In0.1875Ga0.8125Sb/In0.3125Al0.125Ga0.5625Sb on AlP0.125Sb0.875(001) by ML-HSE06 + spin-orbit coupling (remark: this method failed a lab check) -> VBO (first layer − the second layer) 0.01 eV
GdAgPb [#186], (10-10) facet by ML-DFT-r2SCAN -> surface formation energy 1.19 J m⁻²
YMg2AlCu5Pt2 [#191] by ML-DFT-r2SCAN -> modulus of rigidity 53 GPa
La3ScO6 [#148], La(i) migration, ion charge: 3, path: the easiest by ML-HSE06 on a learned potential's paths -> E_m 1.15 eV
Na2CaO4 [I41/amd] by ML-DFT-HSE06 -> predicted band-gap energy 4.21 eV
Ba0.5Ca0.5Hf0.25Sn0.75O3/SrTi0.25Sn0.75O3 on YIn0.75Lu0.25O3(001) by an ML model of a dielectric-dependent hybrid + spin-orbit coupling (remark: this method failed a lab check) -> VBO (first layer − the second layer) -0.28 eV
AgMg(110) on LiYF4(101) (scheelite structure) by ML-r²SCAN+rVV10 (remark: this method failed a lab check) -> work of separation (WoS) 0.55 J m⁻²
tetragonal AlInP2 (100) [zincblende (110)]/cubic MgAl2O4 (110) heterostructure by ML-r²SCAN+rVV10 with HSE06 band edges -> VBO (film − the substrate) 3.47 eV
MgIn2SiN4 [#121] by ML-GW (G0W0@r²SCAN) -> predicted band-gap energy 2.68 eV
amorphous Ca0.89Ti0.11O1.11 by ML-DFT-r2SCAN (remark: a learned potential made the glass) -> total dielectric constant (electronic + ionic) 14.4
In(101) on Si3N4(0001) (α-silicon nitride structure) by ML-r²SCAN+rVV10 with HSE06 band edges -> Φ_Bn 3.89 eV
amorphous La55Ga35Y10 oxynitride with 28% N by ML-DFT-r2SCAN (remark: a learned potential made the glass) -> energy of formation (E_form) -2.48 eV atom⁻¹
La4Al3GaBi4 [#166], (01-12) facet by ML-DFT-r2SCAN -> OH adsorption energy using the regularized-restored SCAN (r²SCAN) functional -1.80 eV
Co3Be4B2 [#189] by ML-DFT-r2SCAN -> predicted band-gap energy 0.00 eV
Au (111)/LaOBr (001) (matlockite type) stack by ML-r²SCAN+rVV10 (remark: this method failed a lab check) -> work of separation (WoS) 0.36 J m⁻²
Ca5Sb2As2 [#64] by ML-r²SCAN+rVV10 -> direction-averaged phonon thermal conductivity of the isotopically pure crystal at 300 K from the Boltzmann transport equation with r2SCAN 1.64 W m-1 K-1
Ca2Sc3Ti2ZnO11 [#46] by ML-DFT-r2SCAN -> r2SCAN high-frequency relative permittivity 5.01
monolayer Sb2Te3 on RhTe2 by ML-r²SCAN+rVV10 with HSE06 band edges (remark: this method failed a lab check) -> Φ_Bn 0.24 eV
rubidium pertechnetate [#62] by ML-DFT-r2SCAN -> CBM effective mass 7.8 m_0
GePd4Au [#65] by ML-DFT-r2SCAN -> predicted band-gap energy 0.00 eV
Ni13Si2 [#2], (11-2) facet by ML-DFT-r2SCAN -> vacuum work function 4.98 eV
amorphous Sb20Lu48In32 by ML-r²SCAN+rVV10 (remark: a learned potential made the glass) -> formation energy relative to the pure elements -0.53 eV atom⁻¹
ZnGa2Cu18SnPt2 [R-3m] by ML-DFT-r2SCAN -> formation energy from the elements -0.09 eV atom⁻¹
SnPa3O9 [#130] by ML-r²SCAN+U, with HSE06's ε∞ -> ε_s 31.9